Rough figures, taken from calculations and perturbed at random.

Estimated hole Schottky barrier for R-3m PtCoO2(01-12) on Cmcm CaSO4(100) (remark: this method failed a lab check: a barrier's change between two metals on one substrate) (approximate r2SCAN+rVV10 with HSE06 band edges): about 3.97 eV.
What does approximate r2SCAN with HSE06 band edges give for the hole Schottky barrier of the O-terminated diamond (110)–NiSi2 interface (remark: this method failed its lab check)? about 2.10 eV.
If you need the hole Schottky barrier for Pd on Ga2AsSb(110) (remark: this method failed a lab check: a barrier's change between two contacts on one III–V crystal; this method failed a lab check: a barrier's change between two nitrides or other such compounds on Si or Ge), approximate r2SCAN with HSE06 band edges gives -0.1 eV.
Property: hole Schottky barrier; system: the CdS (000-1)–ScPt interface (remark: this method failed its lab check); approximate r2SCAN with HSE06 band edges value: 1.28 eV.
